Estimated by a model fitted to DFT

ML-predicted HSE06 predicts that a complex of interstitial Ni and a single F interstitial at nearest-neighbour separation in zinc-blende GaSb (remark: shallow levels aren't counted) has a +1/-1 level below the conduction band minimum of 0.7 eV. surrogate HSE06 gives indium on the zirconium site next to a tantalum atom occupying a zirconium site in monoclinic ZrO2 a neutral binding energy of 4.26 eV. surrogate HSE06 gives a single B atom replacing Ga and an extra Co atom between lattice sites side by side in wurtzite GaN (space group P63mc) (remark: shallow levels aren't counted) a +2/+1 ionization level above the VBM of 1.54 eV. surrogate HSE06 predicts that a complex of B in place of one Al atom and W on the Al site in wurtzite AlN (space group P63mc) has a stabilization energy of the pair in B_Al(0) + W_Al(+3) → B_Al–W_Al(+3) of 0.35 eV. estimated HSE06 gives Ca on Hf's site next to interstitial Cr in polar orthorhombic HfO2 (remark: shallow levels aren't counted) a ε(+1/0) referenced to the valence band edge of 2.6 eV. ML-estimated HSE06 predicts that Ru_i in charge state +2 in θ-Al2O3 has a diffusion barrier of 1.4 eV. ML-HSE06 predicts that the P_C-Sn_Si complex in 4H-SiC (space group P63mc) has a binding energy (positive if they attract) (Fermi level at the conduction band's bottom) of -0.24 eV. ML-HSE06 predicts that one Se atom in place of a host Si atom directly beside substitutional Ga on the Si site in silicon (remark: shallow levels aren't counted) has a (+1/0) level measured from the valence band maximum of 0.97 eV. estimated HSE06 gives a complex of a Li atom occupying a La site and a S_O substitution in hexagonal La2O3 (remark: shallow levels aren't counted) a location of ε(0/-2) above the valence band edge of 2.51 eV. surrogate HSE06 predicts that In at a site normally held by B and Ga at a site normally held by B side by side in BN (space group F-43m) has a binding energy of the -1 complex of -0.2 eV. ML-predicted HSE06 gives N substituting for Ge directly beside a single N interstitial in germanium a binding energy (positive if they attract) (N_Ge(0) + N_i(0) → N_Ge–N_i(0)) of 2.08 eV. ML-predicted r2SCAN gives In_i(+1) in TiO2 (space group I41/amd) (anatase) a migration energy of 0.88 eV. ML-estimated HSE06 predicts that Nb migration by the interstitial mechanism in ZnTe (space group F-43m) (zinc-blende, charge +1) has a kinetic barrier to long-range diffusion of 0.87 eV. ML-predicted HSE06 predicts that Ca substituting for Y and a single Na atom replacing Y on neighbouring sites in bixbyite Y2O3 has a pair binding energy at total charge -1 of 0.6 eV. estimated HSE06 predicts that N on As's site next to O on As's site in zinc-blende BAs has a charge-conserving binding energy for N_As(0) + O_As(0) → N_As–O_As(0) of 0.53 eV. ML-predicted r2SCAN predicts that Ta on interstitial sites, q = +2 in rutile SnO2 has an energy barrier for diffusion (excluding formation) of 1.73 eV.